Surrogate-model predictions

## orthorhombic YGe (001)/trigonal MgI2 (0001) stack
estimated r2SCAN+rVV10 results
remark: this method failed a lab check: work of separation
work of separation: 0.32 J/m²

## cubic HoHg (111)/cubic PbSe (100) stack
estimated r2SCAN+rVV10 results
remark: this method failed a lab check: work of separation
work of separation: 1.84 J/m²

## orthorhombic IrSi (010)/trigonal Ta2C (01-11) stack
estimated r2SCAN+rVV10 results
work of separation: 3.81 J/m²

## orthorhombic ZrSi2 (010)/orthorhombic Sr3As4 (110) stack
estimated r2SCAN+rVV10 results
remark: this method failed a lab check: work of separation
work of separation: 1.73 J/m²

## tetragonal Nb5Si3 (101)/tetragonal InBi (102) stack
estimated r2SCAN+rVV10 results
work of separation: 2.23 J/m²

## Nb (110)–ruthenium diboride-type RuB2 (210) interface
estimated r2SCAN+rVV10 results
remark: this method has passed no lab check, and failed one on pairs that react
work of separation: 4.55 J/m²

## tetragonal Mo3B2 (100)/cubic GaAs (110) stack
estimated r2SCAN+rVV10 results
remark: this method failed a lab check: work of separation
work of separation: 2.37 J/m²

## cubic YPt2 (110)/tetragonal ZnSnP2 (110) stack
estimated r2SCAN+rVV10 results
remark: this method failed a lab check: work of separation
work of separation: 1.99 J/m²